Within ML-r2SCAN, Th3Cu3Ag8 (Immm, orthorhombic) is found to have a formation energy per atom of -0.09 eV atom⁻¹.

Ba5P8 (C2/m, monoclinic) was studied in ML-r2SCAN+rVV10, where its formation energy per atom equals -1.09 eV atom⁻¹.

Within ML-r2SCAN, MgMnIr2 (P4/mmm, tetragonal) is found to have a formation energy per atom of -0.38 eV atom⁻¹.

Ba2AlSe4 (P21/m, monoclinic) was studied in ML-r2SCAN+rVV10, where its formation energy per atom equals -1.77 eV atom⁻¹.

LiNi3AlO5 (Cm, monoclinic) was studied in ML-r2SCAN+U, where its formation energy per atom equals -1.91 eV atom⁻¹.

Ga18Co16OsPt2 (Amm2, orthorhombic) was studied in ML-r2SCAN, where its formation energy per atom equals -0.18 eV atom⁻¹.

Within ML-r2SCAN+rVV10, gallium monoxide (GaO) (P42/m, tetragonal) is found to have a formation energy per atom of -1.76 eV atom⁻¹.

Zn2La2O5 (Pmc21, orthorhombic) was studied in ML-r2SCAN, where its formation energy per atom equals -2.73 eV atom⁻¹.

Within ML-r2SCAN+rVV10, Sr2Sn2As2Bi (C2/c) is found to have a formation energy per atom of -0.69 eV atom⁻¹.

EuTa2Te6 (P-1) was studied in ML-r2SCAN, where its formation energy per atom equals -0.69 eV atom⁻¹.

Within ML-r2SCAN+rVV10, CdCa8As2Se4Te2 (Imm2) is found to have a formation energy per atom of -1.86 eV atom⁻¹.

Sr2ZnCuAs2Au2 (C2/m, monoclinic) was studied in ML-r2SCAN, where its formation energy per atom equals -0.72 eV atom⁻¹.